According to ML-r2SCAN, Y₂Ag₈P (Amm2, no. 38) has a highest plasma frequency of 4.2 eV.

At the ML-r2SCAN level, DyAgInSn₂ (I4mm, no. 107) shows a highest plasma frequency of 5.4 eV.

According to ML-r2SCAN, Sc₈C₃O₄N (R3̄m, no. 166) has a highest plasma frequency of 3.8 eV.

At the ML-r2SCAN level, ordered Hf₄Si₁.₂₅Ge₃.₇₅ (P6̄m2, no. 187) shows a highest plasma frequency of 3.5 eV.

According to ML-r2SCAN, Nd₃Al₂InPd₃ (Cmm2, no. 35) has a highest plasma frequency of 4.0 eV.

At the ML-r2SCAN level, Zr₃CoNiCuAl₃ (P6̄, no. 174) shows a highest plasma frequency of 4.1 eV.

According to ML-r2SCAN+rVV10, K12SbO7 (P-62m) has a highest plasma frequency of 0.9 eV.

According to ML-r2SCAN, Mg₂Cr₄In₄Si₄Ag₃Pd₃ (P4̄m2, no. 115) has a highest plasma frequency of 3.5 eV.

At the ML-r2SCAN level, La2Pd2Sn (C2/c) shows a highest plasma frequency of 1.9 eV.

According to ML-r2SCAN, IrZnIn₄ (I4/mcm, no. 140) has a highest plasma frequency of 4.6 eV.

At the ML-r2SCAN+rVV10 level, Ge2SnBi (P21/m) shows a highest plasma frequency of 6.2 eV.

At the ML-r2SCAN level, MgMn5 (P6/mmm) shows a highest plasma frequency of 2.9 eV.